Estimates, from a fitted model

For each compound: ML-estimated average volume per atom [Å³ per atom]; ML-estimated highest zone-center phonon frequency [cm⁻¹]; ML-estimated characteristic Debye temperature [K]; ML-estimated enthalpy of formation [eV atom⁻¹]
Na3.3Rb7.7Zn2Sb5 is 39.2, 250, 150, -0.50
Ca11 N8 P3 is 18.45, 886, 460, -1.03
Br4 Ge3 O3 Tb2 is 23.4, 651, 200, -1.98
Cr2 La1 Li1 O8 is 13.46, 957, 360, -2.35
Co1.6Fe2.4N is 10.68, 576, 380, -0.09
B2 Nd1 W2 is 14.69, 662, 340, -0.29
Cl6 Rh2 S9 is 24.4, 525, 180, -0.43
SrFePtO is 16.72, 451, 250, -1.47